Pnma SrGd2O4(001) on Ima2 Ca2In2O5(010) by ML-r2SCAN+rVV10 with HSE06 band edges (remark: 4f levels left out) -> valence-band offset (SrGd2O4 minus Ca2In2O5) -0.50 eV
NiO(100)/TiO2(100) (P42/mnm) heterojunction by ML-r2SCAN+rVV10 with HSE06 band edges -> valence-band offset (NiO minus TiO2) 1.23 eV
Cu2ZnSnS4(001)/AgI(110) heterojunction, fit 2 by ML-r2SCAN+rVV10 with HSE06 band edges -> valence-band offset (Cu2ZnSnS4 minus AgI) 0.44 eV
P21/c TaON(100) on Pnma LaRhO3(001) by ML-r2SCAN+rVV10 with HSE06 band edges -> valence-band offset (TaON minus LaRhO3) -0.48 eV
BaF2(111)/Na2S(110) heterojunction by ML-r2SCAN+rVV10 with HSE06 band edges -> valence-band offset (BaF2 minus Na2S) -4.01 eV
BiInO3(110)/t-ZrO2(100) heterojunction, fit 2 by ML-r2SCAN+rVV10 with HSE06 band edges -> valence-band offset (BiInO3 minus ZrO2) 0.83 eV
CoF2(100)/orthorhombic perovskite BaTiO3(010) heterojunction by ML-r2SCAN+rVV10 with HSE06 band edges -> valence-band offset (CoF2 minus BaTiO3) 0.15 eV
BeS(110)/Si(100) heterojunction by ML-r2SCAN+rVV10 with HSE06 band edges -> valence-band offset (BeS minus Si) -2.16 eV
AlN(10-10)/Si(100) heterojunction, fit 2 by ML-r2SCAN+rVV10 with HSE06 band edges -> valence-band offset (AlN minus Si) -2.83 eV
R-3 CaPtF6(01-12) on P63/mmc K3As(0001) by ML-r2SCAN+rVV10 with HSE06 band edges -> valence-band offset (CaPtF6 minus K3As) -3.44 eV
SrMoO4(001)/polar orthorhombic ZrO2(100) heterojunction by ML-r2SCAN+rVV10 with HSE06 band edges -> valence-band offset (SrMoO4 minus ZrO2) -0.59 eV
SnSe(010) (Cmcm)/PbSe(100) heterojunction by ML-r2SCAN+rVV10 with HSE06 band edges -> valence-band offset (SnSe minus PbSe) 0.15 eV
BaSrTi2O6(100) [perovskite (110)]/CaAl4O7(11-1) heterojunction by ML-r2SCAN+rVV10 with HSE06 band edges -> valence-band offset (BaSrTi2O6 minus CaAl4O7) 0.34 eV
PbTe(100)/SrSe(100) heterojunction by ML-r2SCAN+rVV10 with HSE06 band edges -> valence-band offset (PbTe minus SrSe) 0.98 eV
Pmc21 AlGaN2(100) [wurtzite (11-20)] on Pbcn CaNb2O6(100) by ML-r2SCAN+rVV10 with HSE06 band edges -> valence-band offset (AlGaN2 minus CaNb2O6) 1.83 eV
BiGaO3(100)/AlN(10-10) heterojunction by ML-r2SCAN+rVV10 with HSE06 band edges -> valence-band offset (BiGaO3 minus AlN) -0.09 eV
I4/mmm Rb2HgO2(001) on Fd-3m Ca2Ta2O7(110) by ML-r2SCAN+rVV10 with HSE06 band edges -> valence-band offset (Rb2HgO2 minus Ca2Ta2O7) -0.37 eV
P-4m2 Si3Ge(112) [diamond structure (110)] on I23 Bi12SiO20(100) by ML-r2SCAN+rVV10 with HSE06 band edges -> valence-band offset (Si3Ge minus Bi12SiO20) 2.23 eV
AlF3(10-14)/Cs2P3(111) heterojunction by ML-r2SCAN+rVV10 with HSE06 band edges -> valence-band offset (AlF3 minus Cs2P3) -7.25 eV
LaGaO3(110)/GeS(001) heterojunction by ML-r2SCAN+rVV10 with HSE06 band edges -> valence-band offset (LaGaO3 minus GeS) -2.72 eV
trigonal La2O3(0001)/Si(110) heterojunction, fit 3 by ML-r2SCAN+rVV10 with HSE06 band edges -> valence-band offset (La2O3 minus Si) -3.04 eV
Pnma CaTiO3(100) on Fm-3m Rb2O(100) by ML-r2SCAN+rVV10 with HSE06 band edges -> valence-band offset (CaTiO3 minus Rb2O) -3.21 eV
KrF2(101)/AlInP2(112) [zincblende (110)] heterojunction by ML-r2SCAN+rVV10 with HSE06 band edges -> valence-band offset (KrF2 minus AlInP2) -2.25 eV
P21/c As2Se3(010) on P3221 SiO2(10-10) by ML-r2SCAN+rVV10 with HSE06 band edges -> valence-band offset (As2Se3 minus SiO2) 3.51 eV
MgSiAs2(101)/CaZn2As2(0001) heterojunction by ML-r2SCAN+rVV10 with HSE06 band edges -> valence-band offset (MgSiAs2 minus CaZn2As2) -0.64 eV
trigonal La2O3(0001)/LiZnN(110) heterojunction by ML-r2SCAN+rVV10 with HSE06 band edges -> valence-band offset (La2O3 minus LiZnN) -2.07 eV
BaZrO3(100)/NaF(100) heterojunction by ML-r2SCAN+rVV10 with HSE06 band edges -> valence-band offset (BaZrO3 minus NaF) 2.85 eV
As2Te3(100)/Ba2BiSbO6(01-12) heterojunction by ML-r2SCAN+rVV10 with HSE06 band edges -> valence-band offset (As2Te3 minus Ba2BiSbO6) 0.15 eV
CaF2(111)/orthorhombic WO3(100) heterojunction by ML-r2SCAN+rVV10 with HSE06 band edges -> valence-band offset (CaF2 minus WO3) 0.02 eV
hexagonal GaN(11-20)/rhombohedral BaTiO3(11-20) heterojunction by ML-r2SCAN+rVV10 with HSE06 band edges -> valence-band offset (GaN minus BaTiO3) 1.83 eV
Fdd2 PdF4(110) on Fm-3m Be2C(111) by ML-r2SCAN+rVV10 with HSE06 band edges -> valence-band offset (PdF4 minus Be2C) -1.51 eV
Bi2Te3(0001)/LaYO3(110) heterojunction by ML-r2SCAN+rVV10 with HSE06 band edges -> valence-band offset (Bi2Te3 minus LaYO3) 0.76 eV